About these data: all values are estimated by a machine-learned model of the named method and are neither calculated nor measured. Some random noise has been added.

Our ML-predicted r2SCAN estimate of the relaxed film-substrate work of separation for the Rh(001)/delafossite-structured PdCoO2(01-12) boundary decorated with 10.4 atoms of O per square nanometre (remark: not checked against measurements) is 1.0 J m-2.
Question: For Pt at an interstitial site where Hf0.5Zr0.5O1.45N0.36 meets Si(100) (remark: an idealized interface; a learned potential made the glass), what is the segregation energy (energy change on moving the dopant from inside the semiconductor to its most stable interface site) in ML-predicted r2SCAN? Answer: -0.95 eV.
Based on ML-predicted r²SCAN+rVV10, the relaxed adhesion energy (work per area to split the interface, minimized over which surface keeps the impurity) for an overlayer of Ru(0001) on BaO-terminated cubic perovskite-structured BaZrO3(001) with Cl at a coverage of 1/2 ML at the buried interface (remark: this method failed a lab check: a work of adhesion's change between two substrates) is estimated at 0.7 J m-2.
For Taᵢ–Pt_Si in zinc blende SiGe (an ordered alloy), the ML-predicted HSE06 pairing energy for neutral defects (positive = bound) is 1.9 eV.
With exchange and correlation described by ML-predicted HSE06, the binding energy E_b (neutral pair from neutral constituents, energy released on pairing) for Pd on Si's site next to Sr on Si's site in zinc-blende SiGe (F-43m, an ordered alloy) is 1.1 eV.
For a system consisting of a vacancy decorated with one Mg and three Sn on adjacent substitutional sites in α-germanium, the ML-predicted HSE06 full dissociation energy (cost of separating the cluster into a vacancy and individual dopants, all neutral) is 3.4 eV.
Checked the ML-predicted r2SCAN relaxed work of separation (impurity left on the energetically preferred surface) for a layer of Cr(110) on a substrate of rock salt-structured NbN(001) with an amount of S equivalent to 0.60 ML sandwiched between them (remark: not checked against measurements) and got 0.9 J m-2.
Within the ML-predicted r2SCAN approximation, the best-site segregation energy (interface minus semiconductor interior) for the Ni_i defect at the boundary between SiGe(100) and a film of Ca0.8Ge0.2O1.2 (remark: an idealized interface; a learned potential made the glass) takes the value -0.11 eV.
Turning to Ta on B's site next to vanadium on B's site in cubic BAs (F-43m), the ML-predicted HSE06 pair binding energy for neutral pair from neutral constituents (positive if bound) amounts to about 1.5 eV.
Property: relaxed work of separation (impurity left on the energetically preferred surface); system: the Re(0001)/Pb-terminated tetragonal perovskite-structured PbTiO3(100) boundary decorated with Cr at 0.70 monolayer coverage (remark: this method failed a lab check: a work of adhesion's change between two substrates); ML-predicted r²SCAN+rVV10 value: 2.9 J m-2.
The table lists the ML-predicted r2SCAN relaxed film-substrate work of separation for the Co(0001)/N-terminated δ-MoN-structured MoN(11-20) junction incorporating Cr impurities at 3.6e14 cm⁻² (remark: not checked against measurements) as about 3.2 J m-2.
The interfacial work of separation that ML-predicted r2SCAN assigns to Ag(111) on delafossite-structured PtCoO2(01-12) with 10.4 atoms of Cr per square nanometre where the two meet (remark: not checked against measurements) is about 1.8 J m-2.
The ML-predicted r²SCAN+rVV10 number for the work of separation (relaxed, with the impurity staying on whichever surface gives the lower energy) of W(110) on β-YF3-structured YF3(001) with an amount of Mn equivalent to 2/3 ML trapped beneath the film (remark: this method failed a lab check: a work of adhesion's change between two substrates) is about 1.14 J m-2.
